ML-DFT (r2SCAN) gives Ca2Ni2In in C2/c an ωp,max of 3.28 eV.
ML-DFT (r2SCAN) predicts that CaRuBi₂ in No. 62 has an ωp,max of 2.76 eV.
ML-DFT (r2SCAN) gives La₆Mg₆Si₃Sn₂Pt₁₀ in No. 71 an ωp,max of 3.59 eV.
ML-DFT (r2SCAN) gives Ta₆Ti₈Zn₆Ga₉Hg₉ in No. 6 an ωp,max of 3.03 eV.